Estimates for ideal, clean interfaces

surrogate r²SCAN+rVV10 run on HoS (100) (Fm-3m) covered by LaRh2 (110) (Fd-3m) finished: W_sep = 2.23 J/m²
surrogate r²SCAN+rVV10 run on Re (0001)/YOF (0001) (rhombohedral oxyfluoride type) (remark: this method failed a lab check: a work of adhesion's change between two substrates) finished: W_sep = 0.54 J/m²
surrogate r²SCAN+rVV10 run on Zr5Te4 (100) (I4/m) covered by NiAs (10-11) (P6_3/mmc) finished: W_sep = 1.14 J/m²
surrogate r²SCAN+rVV10 run on Pd(111) on TiSi2(010) (C54 structure) (remark: this method has passed no lab check, and failed one on pairs that react) finished: W_sep = 4.21 J/m²
surrogate r²SCAN+rVV10 run on Ba3As2O8 (0001) (R-3m) covered by SnWO4 (010) (Pnna) finished: W_sep = 0.53 J/m²
surrogate r²SCAN+rVV10 run on Be(0001) on MgO(110) (rock salt structure) (remark: this method failed a lab check: a work of adhesion's change between two substrates) finished: W_sep = 1.79 J/m²
surrogate r²SCAN+rVV10 run on Pm-3m Sc3InN(110) on Fm-3m PbSe(100) (remark: this method failed a lab check: work of separation) finished: W_sep = 1.6 J/m²
surrogate r²SCAN+rVV10 run on CaNb2O4 (100) (Pbcm) covered by ScAl3 (100) (Pm-3m) (remark: this method failed a lab check: work of separation) finished: W_sep = 1.48 J/m²
surrogate r²SCAN+rVV10 run on SrAg5 (0001) (P6/mmm) covered by Pa (101) (I4/mmm) finished: W_sep = 2.61 J/m²
surrogate r²SCAN+rVV10 run on TaGe2 (10-10) (P6_222) covered by Pd (100) (Fm-3m) finished: W_sep = 4.13 J/m²
surrogate r²SCAN+rVV10 run on ZrGe (001) (Pnma) covered by NbAs (103) (I4_1md) finished: W_sep = 1.93 J/m²
surrogate r²SCAN+rVV10 run on Na (110)/MoN (10−10) (δ-MoN type) (remark: this method has passed no lab check, and failed one on pairs that react) finished: W_sep = 1.36 J/m²
surrogate r²SCAN+rVV10 run on BaZrO3 (100) (Pm-3m) covered by AlB2 (10-11) (P6/mmm) (remark: this method failed a lab check: work of separation) finished: W_sep = 1.3 J/m²
surrogate r²SCAN+rVV10 run on Pm-3m ScAl3(110) on Fm-3m CaS(100) (remark: this method failed a lab check: work of separation) finished: W_sep = 0.93 J/m²
surrogate r²SCAN+rVV10 run on I-42d AgAlTe2(101) on Pnma YF3(010) finished: W_sep = 0.68 J/m²
surrogate r²SCAN+rVV10 run on TiW (110) (Fd-3m) [bcc (110)] covered by Al (111) (Fm-3m) finished: W_sep = 3.86 J/m²